Surrogate-model predictions

{"compound": "orthorhombic Zr₂Se (110)/orthorhombic Ni₂Si (100) interface", "method": "ML-predicted r2SCAN+rVV10", "W_sep [J m⁻²]": 3.9}
{"compound": "tetragonal Ir₃Si (001)/rhombohedral Sb (0001) interface", "method": "ML-predicted r2SCAN+rVV10", "W_sep [J m⁻²]": 2.09}
{"compound": "Pnnm RuSb2(010) on I4/mmm Bi2O2Se(112)", "method": "ML-predicted r2SCAN+rVV10", "W_sep [J m⁻²]": 0.63}
{"compound": "Pm-3m TmTl(110) on P-4m2 Si3Ge(112) [diamond structure (110)]", "method": "ML-predicted r2SCAN+rVV10", "remark": "this method failed a lab check: work of separation", "W_sep [J m⁻²]": 2.39}
{"compound": "tetragonal In (101)/cubic Ra (100) interface", "method": "ML-predicted r2SCAN+rVV10", "W_sep [J m⁻²]": 1.43}
{"compound": "Sn(100) on Ru-ended RuSi(111) (caesium chloride structure)", "method": "ML-predicted r2SCAN+rVV10", "remark": "this method has passed no lab check, and failed one on pairs that react", "W_sep [J m⁻²]": 2.59}
{"compound": "P4/mmm Ba2Nb5O9(001) on F-43m ZnSe(110)", "method": "ML-predicted r2SCAN+rVV10", "remark": "this method failed a lab check: work of separation", "W_sep [J m⁻²]": 0.77}
{"compound": "P42/mnm GeO2(100) on I-42d AgInSe2(110)", "method": "ML-predicted r2SCAN+rVV10", "W_sep [J m⁻²]": 0.47}
{"compound": "orthorhombic Cu₂HgSiS₄ (110)/rhombohedral RbTmS₂ (10-11) interface", "method": "ML-predicted r2SCAN+rVV10", "W_sep [J m⁻²]": 0.48}
{"compound": "hexagonal AlTi₄N₃ (0001)/orthorhombic ScSi (111) interface", "method": "ML-predicted r2SCAN+rVV10", "W_sep [J m⁻²]": 3.53}
{"compound": "Cmcm LaRh(010) on P6/mmm YCu5(10-10)", "method": "ML-predicted r2SCAN+rVV10", "W_sep [J m⁻²]": 1.97}
{"compound": "tetragonal YSi₂ (103)/cubic NbRh₃ (100) interface", "method": "ML-predicted r2SCAN+rVV10", "W_sep [J m⁻²]": 4.97}
{"compound": "cubic LaRh₂ (111)/hexagonal Be (0001) interface", "method": "ML-predicted r2SCAN+rVV10", "W_sep [J m⁻²]": 2.85}
{"compound": "cubic Nb₃Ge (110)/cubic Ta (110) interface", "method": "ML-predicted r2SCAN+rVV10", "W_sep [J m⁻²]": 4.29}
{"compound": "MoB (110) (α-MoB structure) with an AgMg (110) overlayer", "method": "ML-predicted r2SCAN+rVV10", "remark": "this method has passed no lab check, and failed one on pairs that react", "W_sep [J m⁻²]": 2.48}
{"compound": "R-3m Bi(0001) on I4/mcm TlInSe2(100)", "method": "ML-predicted r2SCAN+rVV10", "remark": "this method failed a lab check: work of separation", "W_sep [J m⁻²]": 0.29}
{"compound": "rhombohedral KSmS₂ (0001)/hexagonal Zr₂N₂S (0001) interface", "method": "ML-predicted r2SCAN+rVV10", "W_sep [J m⁻²]": 0.29}
{"compound": "P42/mnm RuO2(100) on P63/mmc Re(10-10)", "method": "ML-predicted r2SCAN+rVV10", "W_sep [J m⁻²]": 4.02}
{"compound": "cubic LaPt₂ (110)/orthorhombic GdScO₃ (001) interface", "method": "ML-predicted r2SCAN+rVV10", "remark": "this method failed a lab check: work of separation", "W_sep [J m⁻²]": 1.92}
{"compound": "cubic Cs (110)/monoclinic Pd₅B₂ (100) interface", "method": "ML-predicted r2SCAN+rVV10", "W_sep [J m⁻²]": 1.28}
{"compound": "tetragonal Co₂B (211)/cubic LaMg (110) interface", "method": "ML-predicted r2SCAN+rVV10", "W_sep [J m⁻²]": 3.31}
{"compound": "tetragonal TiH₂ (101)/rhombohedral LaCuO₃ (11-20) interface", "method": "ML-predicted r2SCAN+rVV10", "W_sep [J m⁻²]": 3.51}
{"compound": "F-43m ScNiSb(110) on R3m CsGeI3(11-20)", "method": "ML-predicted r2SCAN+rVV10", "W_sep [J m⁻²]": 1.36}
{"compound": "cubic YAg (100)/cubic BP (100) interface", "method": "ML-predicted r2SCAN+rVV10", "remark": "this method failed a lab check: work of separation", "W_sep [J m⁻²]": 3.29}